Values estimated by a neural network for real and hypothetical materials:

Calculations on La10Bi8O27 [#1] with ML-DFT-r2SCAN yield an electron effective mass of 1.65 m_0.
Calculations on CsZnScTe3 [#63] with ML-r2SCAN+rVV10 yield an electron effective mass of 0.75 m_0.
With ML-r2SCAN+rVV10, we obtain for BH15C9N8 [#2] an electron effective mass of 5.5 m_0.
Calculations on C10H20N2O8 [#7] with ML-r2SCAN+rVV10 yield an electron effective mass of 8.8 m_0.
Calculations on rubidium lead trichloride [#62] with ML-r2SCAN+rVV10 yield an electron effective mass of 0.67 m_0.
Calculations on TlGeCl3 [#194] with ML-r2SCAN+U+rVV10 yield an electron effective mass of 0.53 m_0.
Calculations on Cr3O8 [#12] with ML-r2SCAN+U+rVV10 yield an electron effective mass of 5.3 m_0.
Calculations on Zn2AuSbO6 [#55] with ML-r2SCAN+rVV10 yield an electron effective mass of 1.16 m_0.
With ML-r2SCAN+U, we obtain for CrSnO(BO3) [#62] an electron effective mass of 1.76 m_0.
With ML-r2SCAN+U, we obtain for Ba2CaFe3At3O18 [#149] an electron effective mass of 0.92 m_0.
Calculations on KGa2Cl7 [Pna21] with ML-r2SCAN+rVV10 yield an electron effective mass of 0.60 m_0.
Calculations on ScIn3S6 [P21/m] with ML-r2SCAN+rVV10 yield an electron effective mass of 0.70 m_0.
Calculations on Pb3O2(SeO3) [R-3m] with ML-r2SCAN+rVV10 yield an electron effective mass of 0.74 m_0.
Calculations on Cs2TlCl5 [#62] with ML-r2SCAN+rVV10 yield an electron effective mass of 0.82 m_0.
With ML-DFT-r2SCAN, we obtain for BaCdCuO3 [#9] an electron effective mass of 2.36 m_0.
With ML-r2SCAN+rVV10, we obtain for Rb3BaCa3Br6Cl7 [I4/mcm] an electron effective mass of 4.1 m_0.